Values estimated by a neural network for possibly hypothetical materials

[ML-r²SCAN] Ti4AlCo3N (Pm-3m): room-temperature resistivity = 77 μΩ-cm